La$_{3}$In on GaN (000-1) was studied in ML-r²SCAN with HSE06 band edges (remark: this method failed a lab check), where its Schottky barrier Φ$_{n}$ equals 0.73 eV. Within ML-r²SCAN+rVV10, a-Al$_{16.9}$Si$_{12.7}$B$_{7.9}$O$_{62.5}$ (remark: a learned potential made the glass) is found to have a per-atom formation energy of -2.95 eV/atom. Within ML-HSE06, AgSeF$_{6}$ [No. 12] is found to have a predicted energy band gap of 0.64 eV. a-Sc–Al–Si–O–N (16.9 at.% Sc, 14.7 at.% Al, 11.7 at.% Si, 28.3 at.% O and 28.3 at.% N) was studied in ML-r²SCAN with HSE06's shift (remark: a learned potential made the glass; this method failed a lab check), where its predicted Tauc band gap equals 4.12 eV. K$_{2}$TlMoF$_{6}$ [No. 225] was studied in ML-r²SCAN+U, where its hole effective mass m$_{h}$* equals 9.1 m₀. Within ML-r²SCAN+rVV10, silver antimony sulfide(102) [No. 62] (from the bulk band edges) is found to have an IP of 5.33 eV. Within ML-r²SCAN+rVV10 with HSE06 band edges, a film of CsCl-type PrCd (100) on trigonal MgAl$_{2}$C$_{2}$ (0001) (remark: this method failed a lab check; 4f levels left out) is found to have a Schottky barrier Φ$_{n}$ of 1.25 eV. KLiOsO$_{3}$ [No. 11] was studied in ML-r2SCAN, where its formation energy equals -1.54 eV/atom. monolayer MoSi2N4 on CoSi2(111) was studied in ML-r²SCAN+rVV10, where its unrelaxed interfacial cleavage energy equals 0.34 J m-2. Within ML-r²SCAN+rVV10, amorphous As45Sb26Ge29 (remark: a learned potential made the glass) is found to have an E-modulus of 40.7 GPa. Within ML-r²SCAN on a learned potential's paths, Sr migration by the vacancy mechanism in Sr3NdV3SiO14 [Fdd2] (charge: 2, path: the easiest) is found to have a migration energy ΔE$_{m}$ of 1.81 eV. Within ML-r2SCAN, a-Si–Y–B–O–N (23.2 at.% Si, 10.5 at.% Y, 3.7 at.% B, 51.9 at.% O and 10.6 at.% N) (remark: a learned potential made the glass) is found to have a total dielectric constant (electronic + ionic) of 8.5. Within ML-HSE06 + SOC, an In$_{0.25}$Al$_{0.75}$As$_{0.625}$Sb$_{0.375}$/In$_{0.25}$Ga$_{0.75}$As$_{0.75}$Sb$_{0.25}$ heterostructure (substrate: In$_{0.4375}$Ga$_{0.5625}$As(001)) (remark: this method failed a lab check) is found to have a hole barrier from the first layer into the second layer of -0.17 eV. Within ML-r²SCAN+rVV10 with HSE06 band edges, the P$_\text{S}$ defect in CsAsS$_{3}$ [No. 64] (in the growth limit that most favours this defect) (remark: further charges may be stable) is found to have a midgap formation energy of 2.34 eV. a-GeSbS (atomic ratio Ge:Sb:S = 48:30:22) was studied in ML-r2SCAN (remark: a learned potential made the glass), where its total dielectric constant (electronic + ionic) equals 28.5. Within ML-r2SCAN, Cr3Ge5 [P-62m] is found to have an average linear thermal expansivity at T = 300 K of 19.6 ×10⁻⁶ K⁻¹.